Estimated by a model fitted to DFT

{"formula": "monoclinic ZrO2", "case": "+4 state of the Fe interstitial", "xc": "ML-estimated r2SCAN", "migration barrier [eV]": 2.82}
{"formula": "SiC", "case": "+1 state of diffusing I interstitials, 4H", "xc": "ML-predicted r2SCAN", "kinetic barrier to long-range diffusion [eV]": 2.52}
{"formula": "Al2O3", "case": "interstitially diffusing Ru in charge state 0, corundum", "xc": "ML-predicted r2SCAN", "migration barrier [eV]": 2.15}
{"formula": "cuprite cuprous oxide", "case": "diffusion of interstitial vanadium, triply positive", "xc": "ML-estimated r²SCAN", "migration barrier [eV]": 0.8}